Ti15Mo6Al7 [Pbcm] by ML-DFT (r2SCAN) => bulk modulus K 144 GPa
amorphous Pr0.7Ga0.3O1.5/4H-SiC interface by ML-r²SCAN with hybrid band edges (remark: a learned potential made the glass; this method failed a lab check; 4f levels left out) => conduction band offset E_c(insulator) − E_c(semiconductor) -0.02 eV
Ca-Zr-Hf glass (8 at.% Zr and 7 at.% Hf, balance Ca) by ML-DFT (r2SCAN) (remark: a learned potential made the glass) => density 2.16 g/cm^3
SrV2O5 [Pmmn] by ML-r²SCAN+U => mean linear CTE at 300 K 9.9 10⁻⁶/K